- SrGa₄(112) [I4/mmm] grown on NiAl(110) [Pm3̄m]: ML-r²SCAN+rVV10 (remark: this method failed a lab check) work of interfacial separation 1.98 J/m²
- Im-3m K(110) on P42/mnm MoO2(100), fit 2: ML-r²SCAN+rVV10 (remark: this method failed a lab check) work of interfacial separation 1.34 J/m²
- Pmn21 AgCu2PS4(010) on Fm-3m ZrO2(111): ML-r²SCAN+rVV10 (remark: this method failed a lab check) work of interfacial separation 0.53 J/m²
- HoTl(100) [Pm3̄m] grown on ZrO₂(111) [Fm3̄m]: ML-r²SCAN+rVV10 (remark: this method failed a lab check) work of interfacial separation 2.16 J/m²